Output of a DFT surrogate for possibly hypothetical materials (not simulated directly)

Crystal, Space group, Theory, B_0 [GPa]
Na2MgSnSi4O12, C2, ML-DFT-r2SCAN, 113
Ba2OSe, No. 8, ML-r2SCAN+rVV10, 40
HfFCu4Al2, No. 123, ML-DFT-r2SCAN, 139
TmHf3, No. 62, ML-DFT-r2SCAN, 86
KICl4, I4/mcm, ML-DFT-r2SCAN, 12
Rb2SnSi3O9, No. 14, ML-DFT-r2SCAN, 69
Mo6CuCd3C2, No. 155, ML-DFT-r2SCAN, 189
MgFePd6, No. 123, ML-DFT-r2SCAN, 162
SrCa2SnTe4, No. 42, ML-DFT-r2SCAN, 35
BaSrPaZnO6, No. 216, ML-DFT-r2SCAN, 128
SrHfSi3O9, No. 188, ML-DFT-r2SCAN, 113
C30H34P2S2, No. 1, ML-r2SCAN+rVV10, 10